Approximate values from a learned model for materials that may not exist (not simulated directly):

compound  symmetry  system  theory  remark  result
AlGd  No. 221  -  ML-r2SCAN meta-GGA  -  elastic shear modulus 38.1 GPa
amorphous As48Sb13Sc4Te35  -  -  an ML model of a learned potential  -  mass density (ρ) 5.36 g/cm³
Co2O3Ta  No. 139  -  ML-r2SCAN meta-GGA  -  formation enthalpy -1.58 eV per atom
AgNbO4Pd (001) surface  No. 5  from the bulk band edges  ML-r2SCAN meta-GGA  -  ionization potential (IP) 4.94 eV
AlBa2In6V3W  No. 216  -  ML-r2SCAN meta-GGA  -  free-carrier plasma frequency 1.56 eV
Al2Co2HfIr2Ti  No. 162  -  ML-r2SCAN meta-GGA  -  free-carrier plasma frequency 2.82 eV
V/diamond(110)  -  -  ML-r2SCAN meta-GGA  -  areal energy density of the interface 2.18 J/m2
NiAl(110) on LiNbO3(11−20)  -  -  ML-r2SCAN+rVV10  this method failed a lab check  reversible work per unit area to separate the interface into two free surfaces 1.09 J/m2